Estimates for ideal, clean interfaces

{"formula": "AlInN2(100) [wurtzite (11-20)] on top of SiS2(010)", "xc": "ML-predicted r2SCAN+rVV10", "ideal work of separation (W_sep) [J/m^2]": 0.53}
{"formula": "P4/mmm TiAl(001) on P-3m1 Zr5Te6(10-11)", "xc": "ML-predicted r2SCAN+rVV10", "ideal work of separation (W_sep) [J/m^2]": 2.23}
{"formula": "Pt2Si3(0001) on top of CdAs2(100)", "xc": "ML-predicted r2SCAN+rVV10", "remark": "this method failed a lab check: work of separation", "ideal work of separation (W_sep) [J/m^2]": 1.05}
{"formula": "Co(0001) on top of LiF(110) (rock salt type)", "xc": "ML-predicted r2SCAN+rVV10", "remark": "this method failed a lab check: a work of adhesion's change between two substrates", "separation work [J/m^2]": 0.59}
{"formula": "TiC(100) on top of RbGeI3(100)", "xc": "ML-predicted r2SCAN+rVV10", "remark": "this method failed a lab check: work of separation", "ideal work of separation (W_sep) [J/m^2]": 0.45}
{"formula": "FeRh(100) on top of Ca2Ta2O7(100)", "xc": "ML-predicted r2SCAN+rVV10", "remark": "this method failed a lab check: work of separation", "ideal work of separation (W_sep) [J/m^2]": 1.48}
{"formula": "CuAl2(110) on top of Sb2Te(0001)", "xc": "ML-predicted r2SCAN+rVV10", "ideal work of separation (W_sep) [J/m^2]": 0.86}
{"formula": "MgSb2O6(100) on top of BaMg2Sb2(10-11)", "xc": "ML-predicted r2SCAN+rVV10", "ideal work of separation (W_sep) [J/m^2]": 0.96}
{"formula": "KCl(110) on top of KH(110)", "xc": "ML-predicted r2SCAN+rVV10", "ideal work of separation (W_sep) [J/m^2]": 0.29}
{"formula": "Fm-3m Al(100) on P-3m1 SrMg2Sb2(0001)", "xc": "ML-predicted r2SCAN+rVV10", "remark": "this method failed a lab check: work of separation", "ideal work of separation (W_sep) [J/m^2]": 0.77}
{"formula": "Ag(001) on top of Nb2C(0001) (anti-CdI2 type)", "xc": "ML-predicted r2SCAN+rVV10", "remark": "this method has passed no lab check, and failed one on pairs that react", "separation work [J/m^2]": 3.17}
{"formula": "Fm-3m Yb(100) on Pa-3 RuSe2(100)", "xc": "ML-predicted r2SCAN+rVV10", "remark": "this method failed a lab check: work of separation", "ideal work of separation (W_sep) [J/m^2]": 1.99}
{"formula": "NbAs2(20-1) on top of Hf(0001)", "xc": "ML-predicted r2SCAN+rVV10", "ideal work of separation (W_sep) [J/m^2]": 4.15}
{"formula": "PaN(111) on top of SrMg2Bi2(0001)", "xc": "ML-predicted r2SCAN+rVV10", "remark": "this method failed a lab check: work of separation", "ideal work of separation (W_sep) [J/m^2]": 1.59}
{"formula": "Bi2Ir2O7(100) on top of Au(100)", "xc": "ML-predicted r2SCAN+rVV10", "ideal work of separation (W_sep) [J/m^2]": 1.06}
{"formula": "Cu15Si4(100) on top of NaF(100)", "xc": "ML-predicted r2SCAN+rVV10", "remark": "this method failed a lab check: work of separation", "ideal work of separation (W_sep) [J/m^2]": 0.5}